Machine-learning estimates, not calculations

an AlB2-type YSi2(10-11)/hexagonal NiAs(10-11) stack was studied in surrogate r2SCAN+rVV10, where its W_sep equals 2.21 J/m2.

a cuprite Cu2O(111)/rhombohedral InF3(01-12) stack was studied in surrogate r2SCAN+rVV10, where its W_sep equals 1.14 J/m2.

Within surrogate r2SCAN+rVV10, a cubic Ca3SnO(100)/orthorhombic BaCl2(100) stack is found to have a W_sep of 0.61 J/m2.

Within surrogate r2SCAN+rVV10, a tetragonal MgF2(110)/cubic BaZrO3(110) stack is found to have a W_sep of 0.94 J/m2.

Within surrogate r2SCAN+rVV10, a tetragonal AlGaAs2(001) [zincblende (100)]/tetragonal ZrO2(001) stack is found to have a W_sep of 0.49 J/m2.

Within surrogate r2SCAN+rVV10, Imm2 Cu2GeTe3(010) on Pnma LaLuO3(100) (remark: this method failed a lab check: work of separation) is found to have a W_sep of 0.98 J/m2.

Fm-3m Xe(110) on R-3m RbNdSe2(10-14) was studied in surrogate r2SCAN+rVV10, where its W_sep equals 0.13 J/m2.

a tetragonal WSi2(110)/rhombohedral Bi(0001) stack was studied in surrogate r2SCAN+rVV10, where its W_sep equals 1.51 J/m2.